Calculated results with some random noise added

[approximate HSE06] HfO2 [Pca21], N on O's site next to Si on Hf's site: pair binding energy for N_O⁺¹ + Si_Hf⁰ ⇌ (N_O–Si_Hf)⁺¹ (isolated defects minus complex) = 1.07 eV
[approximate HSE06] Si, substitutional boron next to manganese at an interstitial site: pair binding energy for EF at midgap (isolated defects minus complex) = 0.87 eV
[approximate HSE06] cubic diamond (C), substitutional silicon next to substitutional tin: pair binding energy for Si_C⁰ + Sn_C⁰ ⇌ (Si_C–Sn_C)⁰ (isolated defects minus complex) = -3.61 eV
[approximate HSE06] sapphire (Al2O3), lanthanum substitutional on aluminum next to a titanium substitutional on aluminum: pair binding energy for neutral pair from neutral constituents (isolated defects minus complex) = 0.13 eV
[approximate HSE06] α-quartz SiO2 [P3221], boron substitutional on silicon next to lithium at an interstitial site: pair binding energy for B_Si⁰ + Li_i⁺¹ ⇌ (B_Si–Li_i)⁺¹ (isolated defects minus complex) = 0.02 eV
[approximate HSE06] beta-Ga2O3, lithium substitutional on gallium next to a tin substitutional on gallium: pair binding energy for Li_Ga⁰ + Sn_Ga⁺¹ ⇌ (Li_Ga–Sn_Ga)⁺¹ (isolated defects minus complex) = 0.07 eV
[approximate HSE06] monoclinic ordered Hf0.5Zr0.5O2 [Pc], magnesium substitutional on hafnium next to a strontium substitutional on hafnium, atomically ordered alloy (remark: the host may rearrange around Mg_Hf–Sr_Hf(+2); the host may rearrange around Mg_Hf(+1); a lower state of Mg_Hf(+1) may be missing; the host may rearrange around Sr_Hf(+2)): pair binding energy for Fermi level at the host's own trapped hole's level (isolated defects minus complex) = 1.13 eV
[approximate HSE06] 4H-SiC, fluorine substitutional on carbon next to a nitrogen substitutional on carbon: pair binding energy for F_C⁻¹ + N_C⁺¹ + e⁻ ⇌ (F_C–N_C)⁻¹ (isolated defects minus complex) = 0.96 eV